Formula & Space group & System & Theory & Remark & Result \\
\hline
P2$_{1}$/m Zn$_{3}$Mo$_{2}$O$_{9}$(001) on Pm$\bar{3}$m SrTiO$_{3}$(100) & - & - & ML-r2SCAN+rVV10 & this method failed a lab check & ideal work of separation (W$_{sep}$) 1.24 J/m² \\
Sr$_{4}$Bi$_{2}$Se (strontium bismuth selenide) & Pbam & - & ML-r2SCAN meta-GGA & - & effective mass (holes) 0.62 m₀ \\
RaB$_{4}$O$_{6}$F$_{2}$ & P$\bar{1}$ & - & ML-HSE06 hybrid DFT & - & predicted band gap E$_{g}$ 7.77 eV \\
Mg3As7 & C2/m & - & ML-r2SCAN meta-GGA & - & enthalpy of formation -0.27 eV/atom \\
a-La$_{0.75}$Y$_{0.25}$O$_{1.5}$ & - & - & ML-r2SCAN+rVV10 & a learned potential made the glass & formation energy E$_{f}$ -3.69 eV/atom \\
HfMoAs$_{2}$ (hafnium molybdenum arsenide) & R$\bar{3}$m & - & ML-r2SCAN meta-GGA & - & electron-phonon resistivity at 300 K 56 uOhm cm \\
BaThPd$_{2}$P$_{2}$ (barium thorium palladium phosphide) & P6$_{3}$/mmc & (21$\bar{3}$0)-oriented surface & ML-r2SCAN meta-GGA & - & E$_{vac}$ − E$_{F}$ 3.24 eV \\
LaNbSe4 & I-42m & at 300 K & ML-r2SCAN+rVV10 & - & isotope-pure lattice thermal conductivity (LTC) 1.18 W/(m K) \\
BaScIrH$_{6}$Te & P2/m & - & ML-r2SCAN meta-GGA & - & predicted band gap E$_{g}$ 1.58 eV \\
BePdScO4 & C2/c & - & ML-r2SCAN meta-GGA & without LO-TO splitting & maximum zone-center phonon frequency (no LO-TO splitting) 798 1/cm \\
ordered Zn$_{0.5}$Cd$_{0.5}$Se (010) & Pmc2$_{1}$ & - & ML-r2SCAN meta-GGA & - & surface energy σ 0.32 J/m² \\
MgAl$_{2}$Se$_{4}$ (magnesium aluminum selenide) & Fd$\bar{3}$m & - & ML-HSE06 hybrid DFT & - & predicted band gap E$_{g}$ 2.75 eV \\
amorphous germanium tantalum yttrium oxynitride (Ta/(Ge+Ta+Y) = 0.19, Y/(Ge+Ta+Y) = 0.06, N/(N+O) = 0.39) & - & - & ML-r2SCAN meta-GGA & a learned potential made the glass & energy of formation -1.68 eV/atom \\
interface of CdSe with AlSb, coherently strained to (001)-oriented In$_{0.875}$Al$_{0.125}$As & - & - & ML-HSE06 + SOC & this method failed a lab check & conduction band discontinuity ΔE$_{c}$ (positive if higher in AlSb) 1.24 eV \\
ordered Mg$_{0.5}$Cd$_{0.5}$Te$_{0.25}$Se$_{0.75}$ & P$\bar{4}$3m & cadmium vacancy diffusion, ion charge: 2, path: the easiest & ML-r2SCAN+rVV10 on a learned potential's paths & - & migration barrier 0.79 eV \\
VCu & P4/mmm & - & ML-r2SCAN meta-GGA & - & incompressibility 149 GPa \\
ErSb on H-terminated diamond(110) & - & - & ML-r2SCAN with HSE06 band edges & this method failed a lab check; 4f levels left out & n-type barrier height 4.37 eV \\
ThNH & R-3m & (10-17) surface & ML-r2SCAN meta-GGA & - & IP 4.17 eV \\
Zr$_{15}$Zn$_{10}$Ni$_{3}$Pd$_{3}$Pt$_{2}$ & P$\bar{3}$m1 & - & ML-r2SCAN meta-GGA & - & enthalpy of formation -0.50 eV/atom \\
Sr$_{5}$P$_{2}$OS & P4/mmm & - & ML-HSE06 hybrid DFT & - & predicted band gap E$_{g}$ 1.89 eV \\
GaSb/Al0.8125Ga0.1875Sb on InAs(001) & - & - & ML-HSE06 + SOC & this method failed a lab check & conduction band discontinuity ΔE$_{c}$ (positive if higher in Al$_{0.8125}$Ga$_{0.1875}$Sb) 0.37 eV \\
a-Ge$_{0.87}$Y$_{0.08}$Hf$_{0.05}$O$_{1.96}$ & - & - & ML-r2SCAN+rVV10 & a learned potential made the glass & E-modulus 55 GPa \\
Ti$_{2}$MgN (titanium magnesium nitride) & P6$_{3}$/mmc & (10$\bar{1}$1)-oriented surface & ML-r2SCAN meta-GGA & - & E$_{vac}$ − E$_{F}$ 3.79 eV \\
Tl$_{2}$ZnO$_{2}$ (thallium zinc oxide) & Ibam & (211)-oriented surface & an ML model of the study of adsorption in HSE06+D4 (starting from r2SCAN's structures) & - & HSE06-D4 adsorption energy of NH$_{3}$ -0.70 eV \\